Estimated by a model fitted to DFT

* rhombohedral CuRhO2(10-11) grown on tetragonal Cu2S(101): ML-r2SCAN+rVV10 work of separation W_sep 1.42 J/m^2
* interface between Li(110) and ReB2(10−10): ML-r2SCAN+rVV10 (remark: this method has passed no lab check, and failed one on pairs that react) work of separation W_sep 2.99 J/m^2
* cubic YP(100) grown on tetragonal Ga2AsP(100) [zincblende (110)]: ML-r2SCAN+rVV10 (remark: this method failed a lab check: work of separation) work of separation W_sep 0.77 J/m^2
* α-Pt2Si(100) grown on CrB-type NiB(111): ML-r2SCAN+rVV10 work of separation W_sep 2.83 J/m^2
* Pm-3m ScPd3(110) on Pm-3m MgAg(111): ML-r2SCAN+rVV10 work of separation W_sep 3.32 J/m^2
* R-3m RbDyO2(10-14) on Fd-3m Gd2Sn2O7(110): ML-r2SCAN+rVV10 work of separation W_sep 1.08 J/m^2
* P21/c NdS2(100) on Pbam Ca2SnO4(010): ML-r2SCAN+rVV10 work of separation W_sep 1.18 J/m^2
* marcasite-type CuSe2(101) grown on orthorhombic BaPd(010): ML-r2SCAN+rVV10 work of separation W_sep 2.61 J/m^2
* NiAs-type RhTe(10-10) grown on orthorhombic InS(100): ML-r2SCAN+rVV10 (remark: this method failed a lab check: work of separation) work of separation W_sep 0.41 J/m^2
* L21 Co2FeAl(111) grown on cubic Ca(111): ML-r2SCAN+rVV10 work of separation W_sep 3.11 J/m^2
* rhombohedral B13C2(0001) grown on cubic CaS(100): ML-r2SCAN+rVV10 (remark: this method failed a lab check: work of separation) work of separation W_sep 0.93 J/m^2
* α-Pt2Si(100) grown on tetragonal WSi2(001): ML-r2SCAN+rVV10 work of separation W_sep 3.06 J/m^2
* tetragonal Ba2Nb5O9(001) grown on cubic ZnSe(110): ML-r2SCAN+rVV10 (remark: this method failed a lab check: work of separation) work of separation W_sep 0.77 J/m^2
* P4/mmm Ba2Nb5O9(001) on Pm-3m LaPd3(111): ML-r2SCAN+rVV10 work of separation W_sep 1.49 J/m^2
* interface between Ba(110) and BeAl2O4(100): ML-r2SCAN+rVV10 (remark: this method failed a lab check: a work of adhesion's change between two substrates) work of separation W_sep 2.03 J/m^2
* CsCl-type LiTl(111) grown on rhombohedral AlF3(10-11): ML-r2SCAN+rVV10 (remark: this method failed a lab check: work of separation) work of separation W_sep 1.09 J/m^2
* cubic LaRu2(100) grown on orthorhombic antiperovskite Ba3GeO(010): ML-r2SCAN+rVV10 (remark: this method failed a lab check: work of separation) work of separation W_sep 1.37 J/m^2
* rhombohedral Ti2O3(0001) grown on chalcopyrite-type CuPN2(100): ML-r2SCAN+rVV10 (remark: this method failed a lab check: work of separation) work of separation W_sep 3.39 J/m^2
* fcc Al(111) grown on tetragonal AgGaS2(103): ML-r2SCAN+rVV10 (remark: this method failed a lab check: work of separation) work of separation W_sep 1.17 J/m^2
* orthorhombic HfSi2(021) grown on bcc V(100): ML-r2SCAN+rVV10 work of separation W_sep 4.21 J/m^2
* trigonal SiTe2(0001) grown on orthorhombic TiGe2(010): ML-r2SCAN+rVV10 work of separation W_sep 1.07 J/m^2
* hexagonal Pm(0001) grown on bcc W(110): ML-r2SCAN+rVV10 work of separation W_sep 3.41 J/m^2
* tetragonal Zr5Te4(100) grown on cubic LaRu2(110): ML-r2SCAN+rVV10 work of separation W_sep 1.78 J/m^2
* interface between Cu3Au(111) and ZnWO4(010): ML-r2SCAN+rVV10 (remark: this method failed a lab check: a work of adhesion's change between two substrates) work of separation W_sep 0.77 J/m^2
* R-3m HgIn(01-12) on Pm-3m TbMg(100): ML-r2SCAN+rVV10 work of separation W_sep 2.39 J/m^2
* fcc Au(110) grown on fcc Rh(100): ML-r2SCAN+rVV10 work of separation W_sep 3.3 J/m^2
* rock-salt InTe(100) grown on hexagonal WC(10-10): ML-r2SCAN+rVV10 work of separation W_sep 1.14 J/m^2
* cubic NbC(100) grown on tetragonal SrHBr(001): ML-r2SCAN+rVV10 (remark: this method failed a lab check: work of separation) work of separation W_sep 0.37 J/m^2
* cubic SrPd2(111) grown on C40 NbGe2(0001): ML-r2SCAN+rVV10 work of separation W_sep 2.22 J/m^2
* rhombohedral RbDyS2(11-20) grown on orthorhombic GeSe(100): ML-r2SCAN+rVV10 work of separation W_sep 0.56 J/m^2
* orthorhombic CoGe2(110) grown on tetragonal NbP(101): ML-r2SCAN+rVV10 work of separation W_sep 3.22 J/m^2
* trigonal Ag2F(10-10) grown on tetragonal CuGaTe2(110): ML-r2SCAN+rVV10 (remark: this method failed a lab check: work of separation) work of separation W_sep 1.09 J/m^2